# Approximate values from a learned model

ML-r²SCAN run on AsS in Fm-3m finished: reflectance (650 nm) = 84.4 %
ML-r²SCAN run on CaRu2 intermetallic in P63/mmc finished: reflectance (650 nm) = 65.5 %